Estimated by a model fitted to DFT

BAs, Hf substituting B and migrating via a B vacancy in the 0 charge state, zinc-blende | ML-estimated HSE06 | hopping barrier for long-range diffusion: 4.02 eV
ceria (CeO2) [Fm-3m], vacancy on the O sublattice adjacent to one Be atom in place of a host Ce atom | estimated HSE06 (remark: shallow levels aren't counted) | transition level above valence band (-1/-2): 3.32 eV
c-Si, Te-on-Si substitution next to interstitial K | ML-HSE06 (remark: shallow levels aren't counted) | transition level above valence band (+2/+1): 0.39 eV
cubic In2O3, Ca at an In site next to interstitial N | ML-HSE06 (remark: shallow levels aren't counted) | 0/-1 level relative to the VBM: 2.54 eV
rock-salt MgO, 1NN complex of Ca on the Mg sublattice with the P-on-O substitution | ML-estimated HSE06 | neutral-state association energy: 0.07 eV
2H-WSe2, N_Se-Zn_W complex | estimated HSE06 (remark: shallow levels aren't counted) | energy of the -1/-2 transition below the conduction band bottom: 0.76 eV
tungstenite (WS2) [P63/mmc], nearest-neighbor pair of Re on the W site and a Mo atom occupying a W site | estimated HSE06 | association energy for Mo_W(0) + Re_W(+1) → Mo_W–Re_W(+1): -0.18 eV
crystalline InGaZnO4, with Ga and Zn ordered in rows, Hf on In's site next to interstitial Co | ML-HSE06 | binding energy with the Fermi level at mid-gap: -0.66 eV
cubic AlAs, Ni interstitial directly beside one Sn atom in place of a host Al atom | surrogate HSE06 | complex binding energy with E_F at mid-gap: 0.07 eV
α-Al2O3, substitutional Zn on the Al site directly beside one Re atom in place of a host Al atom | surrogate HSE06 (remark: shallow levels aren't counted) | (-2/-3) level measured from the valence band maximum: 7.82 eV
β-SiC, extra H atom between lattice sites in the first coordination shell of an extra Li atom between lattice sites | ML-HSE06 | complex binding energy for total charge 0: 0.98 eV
wurtzite GaN [P63mc], Ni_i defect and Fe occupying one Ga site on neighbouring sites | estimated HSE06 | fixed-charge binding energy (q = -1): 0.65 eV
α-quartz SiO2, P substituting for O next to a V_O vacancy | surrogate HSE06 (remark: shallow levels aren't counted) | transition level above valence band (+3/+2): 0.49 eV
HfO2 [P21/c], diffusing N interstitials [-3], monoclinic | surrogate r2SCAN | activation energy for migration: 2.07 eV
α-quartz GeO2, vanadium interstitial paired with Ti on the Ge site | ML-estimated HSE06 (remark: shallow levels aren't counted) | (-/0) defect level above the top of the valence band: 5 eV
Hf0.5Zr0.5O2 in hafnia's polar orthorhombic form, with Hf and Zr in alternate (001) planes, In on Zr's site next to Sc on Hf's site | ML-predicted HSE06 | binding energy of the complex formed via In_Zr(0) + Sc_Hf(0) → In_Zr–Sc_Hf(0): 0.8 eV